Approximate values from a learned model for known or invented materials:

Sc4ZnSnN2 in P-6m2 by ML-DFT (r2SCAN) → plasma frequency 3.83 eV
Fe12In3Sn in P4/mmm by ML-DFT (r2SCAN) → plasma frequency 4.76 eV